β-Ga₂O₃(2̄01)/Hf₂Ga₃ interface | ML-r²SCAN with HSE06 band edges (remark: this method failed a lab check) | Ec − EF at the interface -0.2 eV